Surrogate-model predictions

* monoclinic HfO2 [P21/c], nearest-neighbour pair of As at a site normally held by O and the Cu interstitial: estimated HSE06 binding energy (positive if they attract) (As_O(+4) + Cu_i(+2) → As_O–Cu_i(+6)) -0.82 eV